Calculated results with some random noise added

1. HfO2 in Pca21, mobile interstitial S in charge state +2, polar orthorhombic: approximate HSE06 hopping barrier for long-range diffusion (along [0 0 1]) 1.4 eV